the (112) AcBeSbSe surface [Pmmn, no. 59] was studied in ML-r2SCAN+rVV10, where its ionization energy equals 4.15 eV. Within ML-r2SCAN, the (101) Ba2BrGdO3 surface [P4/nmm, no. 129] is found to have an ionization energy of 4.39 eV. Within ML-r2SCAN+rVV10, the (100) AsFr3Te3 surface [P213, no. 198] is found to have an ionization energy of 3.77 eV. The (210) surface of TlSb5S8 [Pc] was studied in ML-r2SCAN, where its ionization energy equals 5.54 eV. The (100) surface of GdBO3 [Pnma] was studied in ML-r2SCAN, where its ionization energy equals 6.33 eV. the (0001) Mo2O8RbSc surface [R3, no. 146] was studied in ML-r2SCAN+rVV10, where its ionization energy equals 6.62 eV. Within ML-r2SCAN, the (010) AsB3N2 surface [Cc, no. 9] is found to have an ionization energy of 5.41 eV. Within ML-r2SCAN, the (112) BaSc2Se4 surface [Cmcm, no. 63] is found to have an ionization energy of 5.08 eV. Within ML-r2SCAN, the (100) HfNa2O4Zn surface [I-42m, no. 121] is found to have an ionization energy of 5.20 eV. Within ML-r2SCAN, the (10-14) CuNdO2 surface [R-3m, no. 166] (remark: 4f levels left out) is found to have an ionization energy of 4.32 eV. the (10-2) Ni2Se4Sr surface [P21/m, no. 11] was studied in ML-r2SCAN, where its ionization energy equals 4.64 eV. The (001) surface of LaSc(BO3)2 [Pm] was studied in ML-r2SCAN, where its ionization energy equals 6.35 eV. The (10-10) surface of Ge3B2S3 [R-3] was studied in ML-r2SCAN+rVV10, where its ionization energy equals 5.10 eV. The (001) surface of GeS2 [Pnma] was studied in ML-r2SCAN+rVV10, where its ionization energy equals 6.47 eV. the (110) FeHg2LiNi4O8 surface [P2/m, no. 10] was studied in ML-r2SCAN+U, where its ionization energy equals 5.13 eV. Within ML-r2SCAN, the (110) CuNiO4Sn surface [Imma, no. 74] is found to have an ionization energy of 5.23 eV. the (11-20) Al4CGeN4 surface [R3m, no. 160] was studied in ML-r2SCAN, where its ionization energy equals 5.17 eV. the (112) O6SrV2 surface [Pnma, no. 62] was studied in ML-r2SCAN+rVV10, where its ionization energy equals 7.12 eV. Within ML-r2SCAN, the (001) Cu2NiPaS4Se4Y2 surface [Pnma, no. 62] is found to have an ionization energy of 5.53 eV. the (100) Ca3O7Ti2 surface [Pbcn, no. 60] was studied in ML-r2SCAN, where its ionization energy equals 5.04 eV. The (010) surface of Sn2(SeO3)2(SeO4) [C2/c] was studied in ML-r2SCAN, where its ionization energy equals 7.51 eV. Within ML-r2SCAN, the (10-1) AlMn6O12 surface [P2/m, no. 10] is found to have an ionization energy of 5.92 eV. The (010) surface of Na2Er2B2SeO10 [P21/c] was studied in ML-r2SCAN (remark: 4f levels left out), where its ionization energy equals 5.61 eV. The (110) surface of Au3NbSe4 [P-43m] was studied in ML-r2SCAN+rVV10, where its ionization energy equals 4.84 eV.